Compound & Theory & Remark & Formation energy [eV atom⁻¹] \\
\hline
Si$_{0.43}$Al$_{0.43}$La$_{0.14}$O$_x$N$_y$ glass (N/(N+O) = 0.12) & ML-DFT (r2SCAN) & a learned potential made the glass & -2.9 \\
Si$_{0.67}$Al$_{0.24}$La$_{0.09}$O$_{1.835}$ glass & ML-DFT (r2SCAN) & a learned potential made the glass & -3.0 \\
amorphous Sb51Mg49 oxynitride with 27% N & ML-DFT (r2SCAN) & a learned potential made the glass & -1.8 \\
Sr$_{0.62}$Si$_{0.38}$O$_x$N$_y$ glass (N/(N+O) = 0.22) & ML-DFT (r2SCAN) & a learned potential made the glass & -2.7 \\
As$_{11}$Sb$_6$Se$_9$Te$_{74}$ glass & ML-r2SCAN+D3 & a learned potential made the glass & 0.1 \\
amorphous Si11Ga4Te61As24 & ML-r2SCAN+D3 & a learned potential made the glass & 0.0 \\
amorphous Sb70Sc22Al8 oxynitride with 27% N & ML-DFT (r2SCAN) & a learned potential made the glass & -1.7 \\
amorphous Sb59La18Al15Sc8 oxide & ML-DFT (r2SCAN) & a learned potential made the glass & -2.4 \\
Ge$_{12}$Sb$_{10}$Se$_8$Te$_{70}$ glass & ML-r2SCAN+D3 & a learned potential made the glass & 0.0 \\
Al$_{0.6}$Si$_{0.27}$La$_{0.13}$O$_{1.635}$ glass & ML-DFT (r2SCAN) & a learned potential made the glass & -3.2 \\
amorphous As55Sc31Y14 oxynitride with 5% N & ML-DFT (r2SCAN) & a learned potential made the glass & -2.6 \\
Ge$_{0.63}$Y$_{0.23}$Ta$_{0.14}$O$_{1.955}$ glass & ML-DFT (r2SCAN) & a learned potential made the glass & -2.6 \\
Ge$_{24}$Se$_{34}$Te$_{42}$ glass & ML-r2SCAN+D3 & a learned potential made the glass & 0.0 \\
amorphous Al37Si36Y27 oxide & ML-DFT (r2SCAN) & a learned potential made the glass & -3.2 \\
Ge$_{39}$Se$_{41}$Si$_{20}$ glass & ML-r2SCAN+D3 & a learned potential made the glass & -0.1 \\
amorphous Ga78La22 oxide & ML-DFT (r2SCAN) & a learned potential made the glass & -2.6 \\
Si$_{0.82}$Sr$_{0.18}$O$_x$N$_y$ glass (N/(N+O) = 0.14) & ML-DFT (r2SCAN) & a learned potential made the glass & -2.7 \\
amorphous Si52Al37La11 oxynitride with 37% N & ML-DFT (r2SCAN) & a learned potential made the glass & -2.3 \\
amorphous V61Y39 oxynitride with 27% N & ML-DFT (r2SCAN) & a learned potential made the glass & -2.5 \\
Ga$_{41}$S$_{23}$Se$_{28}$Si$_8$ glass & ML-r2SCAN+D3 & a learned potential made the glass & -0.6 \\
amorphous Ti65As35 oxide & ML-DFT (r2SCAN) & a learned potential made the glass & -2.5 \\
amorphous Si63Al29Ti8 oxide & ML-DFT (r2SCAN) & a learned potential made the glass & -3.0 \\
amorphous Si79Ta21 oxynitride with 12% N & ML-DFT (r2SCAN) & a learned potential made the glass & -2.6 \\
amorphous Ti60Si40 oxynitride with 33% N & ML-DFT (r2SCAN) & a learned potential made the glass & -2.3 \\